Neural-network predictions

Formula & Method & Remark & Φ$_{Bn}$ [eV] \\
\hline
Cu(110)–single-layer arsenene interface & ML-r²SCAN+rVV10 with HSE06 band edges & this method failed a lab check & 0.64 \\
PdTe$_2$–single-layer ZrS$_3$ interface & ML-r²SCAN+rVV10 with HSE06 band edges & this method failed a lab check & 0.25 \\
Pb(100)–single-layer Sb$_2$Te$_3$ interface & ML-r²SCAN+rVV10 with HSE06 band edges & this method failed a lab check & -0.22 \\
TiSe$_2$–single-layer ZrS$_2$ interface & ML-r²SCAN+rVV10 with HSE06 band edges & this method failed a lab check & 0.48 \\
Pd(110)–single-layer arsenene interface & ML-r²SCAN+rVV10 with HSE06 band edges & this method failed a lab check & 0.98 \\
PdBi$_2$–single-layer SnSe$_2$ interface & ML-r²SCAN+rVV10 with HSE06 band edges & this method failed a lab check & 0.08 \\
monolayer GaS on VN(100) & ML-r²SCAN+rVV10 with HSE06 band edges & this method failed a lab check & 0.40 \\
Ir(100)–single-layer MoSe$_2$ interface & ML-r²SCAN+rVV10 with HSE06 band edges & this method failed a lab check & 0.93 \\
monolayer PdSe2 on TiC(100) & ML-r²SCAN+rVV10 with HSE06 band edges & this method failed a lab check & 0.93 \\
Cu(111)–single-layer arsenene interface & ML-r²SCAN+rVV10 with HSE06 band edges & this method failed a lab check & 0.65 \\
AuIn$_2$(111)–single-layer arsenene interface & ML-r²SCAN+rVV10 with HSE06 band edges & this method failed a lab check & 0.66 \\
Ti$_3$C$_2$Cl$_2$–single-layer BiOBr interface & ML-r²SCAN+rVV10 with HSE06 band edges & this method failed a lab check & -0.15 \\